# Machine-learning estimates for materials that may not exist

We ran ML-DFT (r2SCAN) on ordered ZnTe$_{0.2}$S$_{0.8}$ in I$\bar{4}$ and found that its electronic permittivity by r2SCAN is 5.94. When the calcium yttrium aluminum oxide CaYAl$_3$O$_7$ in Cmm2 is calculated with ML-hybrid DFT (HSE06), the electronic permittivity is 2.92. We ran ML-DFT (r2SCAN) on the iridium germanide Ir$_4$Ge$_5$ in P$\bar{4}$c2 and found that its electronic permittivity by r2SCAN is 23.0. We ran ML-DFT (r2SCAN) on Na2S2O7 in P-1 and found that its electronic permittivity by r2SCAN is 2.26. We ran ML-hybrid DFT (HSE06) on C$_{13}$H$_{16}$N$_4$O$_2$ in P$\bar{1}$ and found that its electronic permittivity is 2.85. We ran ML-r²SCANh on In2Bi6Se9O3 in P3m1 and found that its electronic permittivity is 10.7. When Br6 Na1 Rb1 Te1 in P312 is calculated with ML-r²SCAN and r²SCAN+rVV10, the electronic permittivity is 3.54. When Br6 Ce2 Co1 H4 N2 in P$\bar{1}$ is calculated with ML-r²SCAN+U+rVV10 and HSE06, the electronic permittivity is 3.59.